Values estimated by a neural network (not calculations)

1. monoclinic Ca5C2N6 [C2/c], (010) face: ML-r²SCAN γ_surf 0.89 J/m^2
2. triclinic La3YI12 [P-1], (001) face: ML-r²SCAN+rVV10 γ_surf 0.13 J/m^2
3. orthorhombic Zr8V2C5N5 [Imm2], (110) face: ML-r²SCAN γ_surf 1.59 J/m^2
4. orthorhombic Mg3NiSe4 [Pmn21], (010) face: ML-r²SCAN γ_surf 0.47 J/m^2
5. monoclinic ordered TiGe0.5Si0.5 [P21/m], (012) face: ML-r²SCAN γ_surf 1.43 J/m^2
6. tetragonal Pd5Ga3 [I4/mmm], (100) face: ML-r²SCAN γ_surf 1.33 J/m^2
7. triclinic Ca16Sn8Hf8AsN31 [P1], (001) face: ML-r²SCAN γ_surf 1.15 J/m^2
8. trigonal ordered Ta0.5Nb0.5N [P3m1], (01-11) face: ML-r²SCAN γ_surf 2.81 J/m^2
9. Ca2GaRhO5 [Pnma], (201) surface: ML-r²SCAN γ_surf 1.50 J/m^2
10. hexagonal Ni5Pb3 [P63/mcm], (0001) face: ML-r²SCAN+rVV10 γ_surf 0.82 J/m^2
11. Mg5S8 [P63/mmc], (10-12) surface: ML-r²SCAN γ_surf 0.52 J/m^2
12. monoclinic lanthanum tantalate [P21/c], (100) face: ML-r²SCAN+rVV10 γ_surf 1.05 J/m^2
13. Nd5CSe4 [C2/m], (10-1) surface: ML-r²SCAN γ_surf 0.60 J/m^2
14. C14H10O6S [P21/m], (001) surface: ML-r²SCAN γ_surf 0.07 J/m^2
15. tetragonal Nb3P [P42/n], (001) face: ML-r²SCAN γ_surf 2.38 J/m^2
16. Sr2HfNbO6 [P4/mmm], (001) surface: ML-r²SCAN γ_surf 1.25 J/m^2
17. orthorhombic Ca2FeSi4 [Cmcm], (151) face: ML-r²SCAN γ_surf 0.97 J/m^2
18. orthorhombic InAs5 [Pbam], (041) face: ML-r²SCAN+rVV10 γ_surf 0.38 J/m^2
19. tetragonal LaPd2BiSb [P4/nmm], (101) face: ML-r²SCAN γ_surf 0.82 J/m^2
20. InAlO3 [P63/mmc], (10-12) surface: ML-r²SCAN+rVV10 γ_surf 1.78 J/m^2
21. SrCaLaCu2ZnSi3 [P63mc], (10-10) surface: ML-r²SCAN γ_surf 1.28 J/m^2
22. AgIn23As8S48 [Pm], (100) surface: ML-r²SCAN γ_surf 0.24 J/m^2
23. monoclinic RbAs2I3 [C2/m], (20-1) face: ML-r²SCAN+rVV10 γ_surf 0.17 J/m^2
24. rhombohedral Co3Ni [R-3m], (10-11) face: ML-r²SCAN γ_surf 2.61 J/m^2